# Estimates from a network trained on simulations for possibly hypothetical materials (not simulated directly)

With an ML model of a dielectric-dependent hybrid + SOC, we obtain for the BaTiO$_{3}$/SrTi$_{0.25}$Zr$_{0.75}$O$_{3}$ heterojunction on SrTiO$_{3}$(001) (remark: this method failed a lab check) a conduction-band edge of the second layer above that of the first layer of 0.93 eV.